# Machine-learning estimates for materials that may not exist (not first-principles results)

ML-r2SCAN run on SrLaZn4 in Immm finished: reflectance at 550 nm = 64.1 %
ML-r²SCAN+rVV10 run on SrAu2BiAs in P21/m finished: absorption cross section per particle volume (C_abs/V) for a small sphere immersed in water, 400 to 700 nm = 14.5 μm²/μm³
ML-r²SCAN+rVV10 run on tetragonal S5Si4 in P4/n finished: Young's modulus = 29.3 GPa
ML-r2SCAN run on Ba2Sb2O7 in Imma, at 300 K finished: frequency ω at which the normalized cumulative κL reaches 50% = 60.3 cm^-1
ML-r2SCAN run on trigonal FeO14Pd4Ru3 in P-3 finished: elastic tensor component C44 = 86.8 GPa
ML-r2SCAN run on Na2MgRuO6 in Fm-3m finished: imaginary relative permittivity (2nk) at 633 nm = 13.4
ML-r²SCAN+U shifted to the HSE06 gap run on tetragonal CrF7W in P42/mmc finished: predicted blueshift of the absorption onset from the bandgap = 0.688 eV
ML-r²SCAN+rVV10 with HSE06 band edges run on film of LiZnP (110) on InN (10-10) finished: conduction band discontinuity ΔEc (positive if higher in LiZnP) = 2.15 eV
ML-r²SCAN with HSE06's shift run on amorphous Si53Mg39B8 oxynitride with 35% N (remark: a learned potential made the glass; this method failed a lab check) finished: refractive index (633 nm) = 1.729
ML-r2SCAN run on orthorhombic LuNdO6Sc2 in Pmc21 (remark: 4f moments left out) finished: magnetic moment per atom = 0.000 μ_B/atom
ML-r2SCAN run on hexagonal B2Ir2Ru in P63/mmc finished: reflectance at 633 nm = 56.0 %
ML-r2SCAN run on YCuZn5 in Pnma finished: cohesive energy of the solid = 2.47 eV atom⁻¹
ML-r²SCAN+rVV10 run on monoclinic Na2NpS6Y2 in C2/m finished: largest on-site spin moment (sphere-integrated) = 2.91 Bohr magnetons
ML-r2SCAN run on CaSe2 in Pna21 finished: vibrational free energy F_vib at T = 50 K = 25.2 meV atom⁻¹
ML-r²SCAN+U run on Li2Ti2MnCuCl10 in Cmc21 finished: hole effective mass along [001] = 7.8 m0
ML-r²SCAN+rVV10 run on monoclinic cadmium selenite in C2/m finished: universal anisotropy index A^U = 2.18